* glassy Si-Ta-Ti-O (cation ratio Si:Ta:Ti = 88:8:4): ML-r2SCAN meta-GGA (remark: a learned potential made the glass) energy of formation -2.93 eV atom⁻¹
* amorphous Ge67Y23Al10 oxynitride with 17% N: ML-r2SCAN meta-GGA (remark: a learned potential made the glass) energy of formation -2.26 eV atom⁻¹
* amorphous Ge76Sr11Ti7La6 oxynitride with 5% N: ML-r2SCAN meta-GGA (remark: a learned potential made the glass) energy of formation -2.29 eV atom⁻¹
* amorphous Ge51As6Se35S8: ML-r²SCAN+D3 (remark: a learned potential made the glass) energy of formation -0.08 eV atom⁻¹
* amorphous AsTeSe (atomic ratio As:Te:Se = 25:27:48): ML-r²SCAN+D3 (remark: a learned potential made the glass) energy of formation 0.04 eV atom⁻¹
* amorphous GaGeSeS (atomic ratio Ga:Ge:Se:S = 17:49:27:7): ML-r²SCAN+D3 (remark: a learned potential made the glass) energy of formation -0.19 eV atom⁻¹
* amorphous Si73Ta23Al4 oxynitride with 12% N: ML-r2SCAN meta-GGA (remark: a learned potential made the glass) energy of formation -2.64 eV atom⁻¹
* amorphous Sb50Al35Y15 oxide: ML-r2SCAN meta-GGA (remark: a learned potential made the glass) energy of formation -2.50 eV atom⁻¹